CaTa3In2F19 (P21/m) by ML-HSE06 → refractive index n 1.538
Ga6MoO12 (R-3) by ML-r²SCAN → refractive index n 2.26